{"compound": "AuPt₁₈Mo₃Ag₂", "space_group": "Cm", "method": "ML-r2SCAN", "ε′(633 nm)": -13}
{"compound": "TiCu₂Y₃", "space_group": "P4/mmm", "method": "ML-r2SCAN", "ε′(633 nm)": -3}